(1 1 0)-oriented ONi4Pd4 surface (I4/mmm, tetragonal) / ML-r2SCAN / work function 4.78 eV
SnTe2 (tin ditelluride) (P-3m1, trigonal), (0001) face / ML-r²SCAN+D4 / work function 5.31 eV